Estimated by a model fitted to DFT

We ran ML-r2SCAN on V_Si-mediated Ca_Si diffusion in 3C-SiC (q=+2) and found that its migration barrier is 4.97 eV.
We ran ML-HSE06 on a complex of a hafnium-site vacancy and an oxygen interstitial in o-HfO2 [Pca21, orthorhombic] (remark: shallow levels aren't counted) and found that its (4-/2-) charge transition level above the VBM is 2.31 eV.